Estimates for ideal, clean interfaces

TaTe2 (20-1)/YMg (100) interface / ML-predicted r²SCAN+rVV10 / work of separation W_sep 1.84 J m⁻²